Estimates for ideal, clean interfaces

C2/m Nb6C5 (11-1)/Fm-3m NbN (100) by ML-predicted r2SCAN+rVV10 → interfacial work of separation 3.2 J/m^2
Pm-3m CuAu3 (110)/I4/mmm In (110) by ML-predicted r2SCAN+rVV10 → interfacial work of separation 2.3 J/m^2
F-43m BeSe (100)/I4/mmm Ca2ZnN2 (001) by ML-predicted r2SCAN+rVV10 → interfacial work of separation 2 J/m^2
Fm-3m Rh (111)/I-42d CaGeN2 (101) by ML-predicted r2SCAN+rVV10 (remark: this method failed a lab check: work of separation) → interfacial work of separation 2.5 J/m^2
I-42d CuInTe2 (001)/Fm-3m SrSe (100) by ML-predicted r2SCAN+rVV10 → interfacial work of separation 0.3 J/m^2
Zr (0001) on top of KTaO3 (110) by ML-predicted r2SCAN+rVV10 (remark: this method failed a lab check: a work of adhesion's change between two substrates) → interfacial work of separation 2.2 J/m^2
Cmcm ScGe (111)/P6_3/mmc BaAgP (10-10) by ML-predicted r2SCAN+rVV10 (remark: this method failed a lab check: work of separation) → interfacial work of separation 1 J/m^2
P6_3/mmc Pt2Si3 (0001)/Amm2 La4O4Se3 (100) by ML-predicted r2SCAN+rVV10 (remark: this method failed a lab check: work of separation) → interfacial work of separation 1.1 J/m^2
I4/mmm Dy2O2Te (103)/Cmc2_1 Sr2Nb2O7 (010) by ML-predicted r2SCAN+rVV10 → interfacial work of separation 0.8 J/m^2
P6_3/mmc AuSn (10-11)/P4_2/mnm MgF2 (100) by ML-predicted r2SCAN+rVV10 (remark: this method failed a lab check: work of separation) → interfacial work of separation 0.3 J/m^2
Cmcm TaB(001) on Pnma Mg2SiO4(100) by ML-predicted r2SCAN+rVV10 (remark: this method failed a lab check: work of separation) → interfacial work of separation 1.7 J/m^2
P-3m1 Sc2C (0001)/R-3 MnTiO3 (01-12) by ML-predicted r2SCAN+rVV10 (remark: this method failed a lab check: work of separation) → interfacial work of separation 2.9 J/m^2